Estimates, from a fitted model

# ML-estimated enthalpy of formation ΔH_f [eV/atom]; ML-estimated Debye temperature [K]
Na4K3PO6 is -2.1 386
YNi3N9 is 0.11 510
SbTeCl is -0.45 163
LaAl0.4Ni4.6 is -0.31 368
CsScCl4 is -2.4 186
TcI4 is -0.24 113
TlI3 is -0.34 92.1
Pr2SSe2 is -2.3 253